Machine-learning estimates, not calculations

[estimated r²SCAN+rVV10] film of R-3m LaCuO2(11-20) on R-3m RbLuO2(0001): separation work = 0.5 J/m2
[estimated r²SCAN+rVV10] Co(0001)/TiO2-ended BaTiO3(001) (cubic perovskite type) interface (remark: this method failed a lab check: a work of adhesion's change between two substrates): ideal work of separation (W_sep) = 1.8 J/m2
[estimated r²SCAN+rVV10] Cmcm YGe3(010) on Pnnm Bi2O2S(110) (remark: this method failed a lab check: work of separation): separation work = 2.1 J/m2
[estimated r²SCAN+rVV10] film of I41/amd YSi2(001) on Pm-3m KZnF3(100) (remark: this method failed a lab check: work of separation): separation work = 0.8 J/m2